# Machine-learning estimates for possibly hypothetical materials

We ran ML-r2SCAN on Al2Rh (0001) (P-3m1) and found that its specific surface energy is 1.4 J/m^2.
We ran ML-r2SCAN on Tl7CrO12 (11-1) (C2/c) and found that its specific surface energy is 0.7 J/m^2.